{"compound": "rhombohedral Rb7NaIr2O10", "space_group": "R-3, #148", "method": "ML-r²SCAN", "shear modulus [GPa]": 16.8}
{"compound": "monoclinic Rh3In2Al", "space_group": "P2/m, #10", "system": "(001) facet", "method": "an ML model of the study of adsorption in HSE06+D4 (starting from r2SCAN+rVV10's structures)", "HSE06+D4 adsorption energy of sulfur [eV]": -1.09}